Q: What does ML-HSE06 hybrid DFT give for the (10-10) surface of Ag2HfO3 (space group P31m) (from the bulk band edges)?
A: The valence band maximum below the vacuum level is 6.57 eV.

Q: What does ML-r2SCAN+rVV10 give for melt-quenched amorphous (In2O3)0.333(GeO2)0.587(HfO2)0.08 (remark: a learned potential made the glass)?
A: The density (d) is 5.99 g/cm³.

Task: estimate the ML-HSE06 hybrid DFT result for Bi2CoRuO8 (space group Cmmm).
Answer: estimated bandgap energy 0.00 eV

Task: estimate the ML-r2SCAN meta-GGA result for a film of AlAu on a-HfSiO4 (remark: a learned potential made the glass; this method failed a lab check).
Answer: effective gate work function φm,eff 4.14 eV

Task: estimate the ML-optB86b-vdW result for As3Se4 (space group R-3m).
Answer: estimated bandgap energy 0.00 eV

Q: What does ML-r2SCAN meta-GGA give for melt-quenched amorphous (GeO2)0.947(Al2O3)0.053 (remark: a learned potential made the glass)?
A: The dielectric constant κ (static) is 5.83.

Q: What does ML-r2SCAN meta-GGA give for Sr2PtTiO6 (space group I4/m)?
A: The valence-band hole effective mass is 2.20 mₑ.

Task: estimate the ML-r2SCAN+rVV10 with HSE06 band edges result for Ni(111) in contact with TeO2(101) (paratellurite type).
Answer: Schottky barrier Φn 1.76 eV